# Output of a DFT surrogate for materials that may not exist (not simulated directly)

1. amorphous Pb60Mg40 oxide: ML-r2SCAN+rVV10 (remark: a learned potential made the glass) material density 6.92 g/cm^3
2. melt-quenched amorphous Si0.83Ca0.17OxNy (N/(N+O) = 0.57): ML-r2SCAN+rVV10 (remark: a learned potential made the glass) material density 2.83 g/cm^3
3. amorphous Sr10Ga5Ta50Se35: ML-r2SCAN+rVV10 (remark: a learned potential made the glass) material density 9.65 g/cm^3
4. melt-quenched amorphous Hf0.35Zr0.3La0.23Mg0.12OxNy (N/(N+O) = 0.4): ML-r2SCAN+rVV10 (remark: a learned potential made the glass) material density 7.00 g/cm^3
5. melt-quenched amorphous In19Se19Si24Te38: ML-r2SCAN+rVV10 (remark: a learned potential made the glass) material density 4.72 g/cm^3
6. melt-quenched amorphous As13Nb35Se52: ML-r2SCAN+rVV10 (remark: a learned potential made the glass) material density 5.47 g/cm^3
7. melt-quenched amorphous Ga0.81Si0.15Sc0.04O1.575: ML-r2SCAN+rVV10 (remark: a learned potential made the glass) material density 4.64 g/cm^3
8. melt-quenched amorphous Ga32S68: ML-r2SCAN+rVV10 (remark: a learned potential made the glass) material density 3.03 g/cm^3
9. amorphous 70.1BaO–29.9Ta2O5 (mol%): ML-r2SCAN+rVV10 (remark: a learned potential made the glass) material density 6.46 g/cm^3
10. melt-quenched amorphous As21Sb22Se25Te32: ML-r2SCAN+rVV10 (remark: a learned potential made the glass) material density 5.35 g/cm^3
11. melt-quenched amorphous Ge14Sb13Se65Te8: ML-r2SCAN+rVV10 (remark: a learned potential made the glass) material density 4.67 g/cm^3
12. melt-quenched amorphous Al0.47La0.3Si0.23O1.615: ML-r2SCAN+rVV10 (remark: a learned potential made the glass) material density 4.11 g/cm^3
13. a-B12Co38Mn38P12: ML-r²SCAN (remark: a learned potential made the glass) material density 7.00 g/cm^3
14. amorphous Ta83Sr7Ba6La4 oxide: ML-r2SCAN+rVV10 (remark: a learned potential made the glass) material density 7.30 g/cm^3
15. amorphous Si46Ni31Ti23 oxide: ML-r2SCAN+rVV10 (remark: a learned potential made the glass) material density 3.21 g/cm^3
16. amorphous Ti34Zr31Sr24Si11 oxide: ML-r2SCAN+rVV10 (remark: a learned potential made the glass) material density 4.34 g/cm^3
17. melt-quenched amorphous In12S26Te62: ML-r2SCAN+rVV10 (remark: a learned potential made the glass) material density 5.21 g/cm^3
18. melt-quenched amorphous B0.83Al0.17OxNy (N/(N+O) = 0.11): ML-r2SCAN+rVV10 (remark: a learned potential made the glass) material density 2.05 g/cm^3
19. amorphous Si83Sr9Al8 oxide: ML-r2SCAN+rVV10 (remark: a learned potential made the glass) material density 2.49 g/cm^3
20. melt-quenched amorphous In0.61Sn0.16Ga0.12W0.11O1.745: ML-r2SCAN+rVV10 (remark: a learned potential made the glass) material density 6.74 g/cm^3
21. melt-quenched amorphous Zr0.5Pb0.29Bi0.21O1.605: ML-r2SCAN+rVV10 (remark: a learned potential made the glass) material density 6.84 g/cm^3
22. melt-quenched amorphous In0.67Sn0.28W0.05O1.715: ML-r2SCAN+rVV10 (remark: a learned potential made the glass) material density 6.83 g/cm^3
23. melt-quenched amorphous Ge7In6Se87: ML-r2SCAN+rVV10 (remark: a learned potential made the glass) material density 4.40 g/cm^3
24. melt-quenched amorphous Si0.51Mg0.29K0.11Zn0.09O1.455: ML-r2SCAN+rVV10 (remark: a learned potential made the glass) material density 2.70 g/cm^3
25. amorphous In85Zn10Sn5 oxide: ML-r2SCAN+rVV10 (remark: a learned potential made the glass) material density 6.80 g/cm^3
26. melt-quenched amorphous As24Ge24Sb11Se41: ML-r2SCAN+rVV10 (remark: a learned potential made the glass) material density 4.80 g/cm^3
27. melt-quenched amorphous Ge13Sb5Se77Te5: ML-r2SCAN+rVV10 (remark: a learned potential made the glass) material density 4.43 g/cm^3
28. melt-quenched amorphous La0.71Lu0.18Si0.07Ta0.04O1.575: ML-r2SCAN+rVV10 (remark: a learned potential made the glass) material density 6.64 g/cm^3
29. melt-quenched amorphous P26Se74: ML-r2SCAN+rVV10 (remark: a learned potential made the glass) material density 3.83 g/cm^3
30. melt-quenched amorphous Te0.69Zr0.31O2: ML-r2SCAN+rVV10 (remark: a learned potential made the glass) material density 5.30 g/cm^3
31. melt-quenched amorphous Se51Ta49: ML-r2SCAN+rVV10 (remark: a learned potential made the glass) material density 9.50 g/cm^3
32. melt-quenched amorphous Ta0.39Zr0.33Sr0.17Mg0.11O1.915: ML-r2SCAN+rVV10 (remark: a learned potential made the glass) material density 6.28 g/cm^3